{"compound": "PtCu2Zn", "space_group": "I4/mmm", "method": "ML-r²SCAN", "modulus of elasticity in shear [GPa]": 61}